# Surrogate-model predictions for known or invented materials

a PtO2(010)/CdZnTe2(100) [zincblende (110)] stack, lattice match 2 was studied in ML-r2SCAN+rVV10, where its interfacial dipole equals 2.30 eV.